M-LiTa₃O₈ (110)/monoclinic Ta₂O₅ (111) interface / ML-r2SCAN+rVV10 with HSE06 band edges / barrier height for holes going from LiTa₃O₈ to Ta₂O₅ -0.6 eV